| Formula | Symmetry | Theory | ε_inf |
|---|---|---|---|
| Ba₃Cu₂O₅ | No. 63 | ML-HSE06 hybrid DFT | 4.67 |